NaRhGe2O6 [Cm], temperature: 300 by ML-r2SCAN -> average lattice thermal conductivity κL at room temperature without isotope scattering (Boltzmann transport equation, r2SCAN) 10 W m⁻¹ K⁻¹
BaPdTeO6 [P312], Gd-for-Ba substitution by ML-HSE06 (remark: further charges may be stable; 4f levels left out) -> (+1/0) charge transition level above the VBM 2.3 eV
Al0.9375Ga0.0625As0.5P0.5/In0.25Ga0.75P on GaAs(001) by ML-HSE06+SOC (remark: this method failed a lab check) -> VBO (Al0.9375Ga0.0625As0.5P0.5 relative to In0.25Ga0.75P) -0.3 eV
KHf2Sb3O12 [R-3c] by ML-r2SCAN -> ε∞ (r2SCAN) 3.1
ScCuW2O8 [P-1] by ML-GW (G0W0 from r²SCAN) -> estimated band gap 1.8 eV
Os(0001) coating on BaO-terminated BaZrO3(001) by ML-r²SCAN+rVV10 (remark: this method failed a lab check) -> work of separation W_sep 0.8 J m⁻²
a-Co0.46Ni0.43Hf0.11 by ML-r2SCAN (remark: a learned potential made the glass) -> density ρ 10.1 g/cm3
ZrTi3N3 [Pmmn] by ML-r2SCAN -> bulk resistivity at room temperature 50 μΩ-cm
RbInO2 [R-3m], neutral vacant O site, O-rich by ML-r2SCAN -> formation energy 4.9 eV
P63/mcm Sc5Si3(0001) on Pnnm OsAs2(010) by ML-r²SCAN+rVV10 with HSE06 band edges (remark: this method failed a lab check) -> Schottky barrier Φn 0.2 eV
ZrIr3/Ge(001) stack by ML-r²SCAN with HSE06 band edges (remark: this method failed a lab check) -> Schottky barrier Φn 0.5 eV
a-Co0.39B0.34Hf0.27 by ML-r2SCAN (remark: a learned potential made the glass; the modulus is about 15% above a fully relaxed glass's) -> tensile modulus 191 GPa